compound & symmetry & system & theory & remark & result \\
\hline
Cd₄TeSeS₂ & I4̄2m, No. 121 & Li substituting for Cd (LiCd), in the growth that favours it most & ML-r²SCAN+rVV10 with HSE06 band edges & further charges may be stable & defect formation energy at mid-gap 0.54 eV \\
SrBi₆O₄(PO₄)₄ & P1̄, No. 2 & antisite Bi on the Sr sublattice (BiSr), in the growth that favours it most & ML-r²SCAN with HSE06 band edges & further charges may be stable & defect formation energy at mid-gap -0.60 eV \\
Ca6Bi2AsP & P21/c & Gd on Ca's site, in the growth that favours it most & ML-r²SCAN+rVV10 with HSE06 band edges & further charges may be stable & defect formation energy at mid-gap 0.47 eV \\
ScCuS2 & Pnma & interstitial S, in the growth that favours it most & ML-r²SCAN with HSE06 band edges & further charges may be stable & defect formation energy at mid-gap 1.75 eV \\
kesterite Ag₂ZnSiSe₄ & - & H in an interstitial position (Hᵢ), in the growth that favours it most & ML-r²SCAN with HSE06 band edges & further charges may be stable & defect formation energy at mid-gap 1.62 eV \\
AgMg₂InSe₄ & I4̄2m, No. 121 & Fe substituting for Mg (FeMg), in the growth that favours it most & ML-r²SCAN+rVV10 with HSE06 band edges & further charges may be stable & defect formation energy at mid-gap 0.30 eV \\
MgSiP₂ & Pna2₁, No. 33 & P vacancy defect (VP), in the growth that favours it most & ML-r²SCAN with HSE06 band edges & further charges may be stable & defect formation energy at mid-gap 2.69 eV \\
AgMn₂InSe₄ & I4̄, No. 82 & F substituting for Se (FSe), in the growth that favours it most & ML-r²SCAN+rVV10 with HSE06 band edges & further charges may be stable & defect formation energy at mid-gap 1.54 eV \\
PdSiS₃ & Pmma, No. 51 & interstitial S (Sᵢ), in the growth that favours it most & ML-r²SCAN+rVV10 with HSE06 band edges & further charges may be stable & defect formation energy at mid-gap 1.66 eV \\
CuAl₂SbS₂ & I4̄m2, No. 119 & Si substituting for Al (SiAl), in the growth that favours it most & ML-r²SCAN with HSE06 band edges & further charges may be stable & defect formation energy at mid-gap 0.93 eV \\
La₂Se₃ & Pnma, No. 62 & La vacancy defect (VLa), in the growth that favours it most & ML-r²SCAN with HSE06 band edges & further charges may be stable & defect formation energy at mid-gap 1.88 eV \\
Y₄Al₂O₉ & P2₁/c, No. 14 & Si substituting for Al (SiAl), in the growth that favours it most & ML-r²SCAN with HSE06 band edges & further charges may be stable & defect formation energy at mid-gap -1.36 eV \\
ZnRh₂SnO₆ & P3̄m1, No. 164 & interstitial Rh (Rhᵢ) & an ML model of the study of a defect (r²SCAN, against HSE06's band edges) & further charges may be stable & ΔHf of the defect at EF = E_VBM + Eg/2 in its most favorable growth limit 3.81 eV \\
K₅InSe₄ & Pmn2₁, No. 31 & Mg substituting for In (MgIn), in the growth that favours it most & ML-r²SCAN with HSE06 band edges & further charges may be stable & defect formation energy at mid-gap 0.20 eV \\
NaZnP & P4/nmm & Gd on Na's site, in the growth that favours it most & ML-r²SCAN with HSE06 band edges & further charges may be stable & defect formation energy at mid-gap 1.62 eV \\
Ga2SiSe & I-42d & interstitial Cl & an ML model of the study of a defect (r²SCAN, against HSE06's band edges) & further charges may be stable & ΔHf of the defect at EF = E_VBM + Eg/2 in its most favorable growth limit 2.87 eV \\
SiC & P6₃mc, No. 186 & B substituting for Si (BSi) & an ML model of the study of a defect (r²SCAN, against HSE06's band edges) & further charges may be stable & ΔHf of the defect at EF = E_VBM + Eg/2 in its most favorable growth limit 1.50 eV \\
SnOS & P4/nmm, No. 129 & S vacancy defect (VS), in the growth that favours it most & ML-r²SCAN with HSE06 band edges & further charges may be stable & defect formation energy at mid-gap 0.21 eV \\
InGa₂P₃ & Cmc2₁, No. 36 & antisite P on the Ga sublattice (PGa), in the growth that favours it most & ML-r²SCAN+rVV10 with HSE06 band edges & further charges may be stable & defect formation energy at mid-gap 1.86 eV \\
CaLu2ZrTe6 & C2/m & Zr vacancy, in the growth that favours it most & ML-r²SCAN+rVV10 with HSE06 band edges & further charges may be stable & defect formation energy at mid-gap 1.97 eV \\
Bi₃AsSe₆ & P2₁/m, No. 11 & Bi vacancy defect (VBi), in the growth that favours it most & ML-r²SCAN+rVV10 with HSE06 band edges & further charges may be stable & defect formation energy at mid-gap 0.67 eV \\
N₄C & Cm, No. 8 & C vacancy defect (VC), in the growth that favours it most & ML-r²SCAN with HSE06 band edges & further charges may be stable & defect formation energy at mid-gap 1.92 eV \\
Cu2AlBP4 & I-4 & P vacancy, in the growth that favours it most & ML-r²SCAN with HSE06 band edges & further charges may be stable & defect formation energy at mid-gap 2.48 eV \\
YScSe₃ & P2₁/m, No. 11 & Y vacancy defect (VY), in the growth that favours it most & ML-r²SCAN+rVV10 with HSE06 band edges & further charges may be stable & defect formation energy at mid-gap 1.64 eV \\
B3 ZnO & - & Ga substituting for Zn (GaZn) & an ML model of the study of a defect (r²SCAN, against HSE06's band edges) & further charges may be stable & ΔHf of the defect at EF = E_VBM + Eg/2 in its most favorable growth limit -1.16 eV \\
MgMo₂N₃ & P6₃/mcm, No. 193 & Fe in an interstitial position (Feᵢ) & an ML model of the study of a defect (r²SCAN, against HSE06's band edges) & further charges may be stable & ΔHf of the defect at EF = E_VBM + Eg/2 in its most favorable growth limit 7.04 eV \\
HfSnF₆ & C2/m, No. 12 & O substituting for F (OF), in the growth that favours it most & ML-r²SCAN with HSE06 band edges & further charges may be stable & defect formation energy at mid-gap 0.59 eV \\
InSiTe₃ & P3̄1m, No. 162 & S in an interstitial position (Sᵢ) & an ML model of the study of a defect (r²SCAN+rVV10, against HSE06's band edges) & further charges may be stable & ΔHf of the defect at EF = E_VBM + Eg/2 in its most favorable growth limit 1.61 eV \\
YB3O6 & Pca21 & interstitial Mg & an ML model of the study of a defect (r²SCAN, against HSE06's band edges, with one trapped carrier's self-interaction removed) & further charges may be stable & ΔHf of the defect at EF = E_VBM + Eg/2 in its most favorable growth limit 3.94 eV \\
Be2SnSiAs4 & I-4 & O on As's site, in the growth that favours it most & ML-r²SCAN with HSE06 band edges & further charges may be stable & defect formation energy at mid-gap 3.28 eV \\
MgCN2 & R-3m & B on C's site & an ML model of the study of a defect (r²SCAN+rVV10, against HSE06's band edges, with one trapped carrier's self-interaction removed) & further charges may be stable & ΔHf of the defect at EF = E_VBM + Eg/2 in its most favorable growth limit 1.44 eV \\
K2CaCuCl5 & Cmc21 & Cl vacancy, in the growth that favours it most & ML-r²SCAN+rVV10 with HSE06 band edges & further charges may be stable & defect formation energy at mid-gap 2.08 eV \\